Estimates for ideal, clean interfaces

Calculations on P-62m TaN(10-10) on Fm-3m La(100) with ML-r²SCAN+rVV10 yield an ideal work of separation of 3.4 J/m^2. Calculations on Fd-3m MgCu2(100) on P42/mnm SnO2(100) with ML-r²SCAN+rVV10 (remark: this method failed a lab check: work of separation) yield an ideal work of separation of 2.6 J/m^2. With ML-r²SCAN+rVV10, we obtain for I4/mcm Hf2Ge(101) on Fm-3m RbI(100) (remark: this method failed a lab check: work of separation) an ideal work of separation of 0.5 J/m^2. With ML-r²SCAN+rVV10, we obtain for V3B2(100) [P4/mbm]/KTaO3(110) [Pm-3m] (remark: this method failed a lab check: work of separation) an ideal work of separation of 2.6 J/m^2. With ML-r²SCAN+rVV10, we obtain for P4/mmm FeNi(100) on C2/m CuAl(001) an ideal work of separation of 3.8 J/m^2. Calculations on IrGe(011) [Pnma]/Li2Se(111) [Fm-3m] with ML-r²SCAN+rVV10 (remark: this method failed a lab check: work of separation) yield an ideal work of separation of 0.9 J/m^2. With ML-r²SCAN+rVV10, we obtain for Fm-3m Pd(111) on R-3c GaBO3(10-11) (remark: this method failed a lab check: work of separation) an ideal work of separation of 1 J/m^2. With ML-r²SCAN+rVV10, we obtain for R-3m RbSmO2(10-11) on I4/mmm Sr4As2O(001) an ideal work of separation of 0.3 J/m^2. Calculations on NbRh3(110) [Pm-3m]/ZnGa2Se4(100) [I-4] with ML-r²SCAN+rVV10 (remark: this method failed a lab check: work of separation) yield an ideal work of separation of 1.9 J/m^2. With ML-r²SCAN+rVV10, we obtain for CuAl(11-2) [C2/m]/BaNb4O6(100) [P4/mmm] an ideal work of separation of 2.2 J/m^2. With ML-r²SCAN+rVV10, we obtain for P-6m2 WC(11-20) on P63/mmc PtSb(10-10) an ideal work of separation of 2.1 J/m^2. With ML-r²SCAN+rVV10, we obtain for P42/mnm MnF2(100) on P21/c Ba3P14(010) an ideal work of separation of 0.5 J/m^2.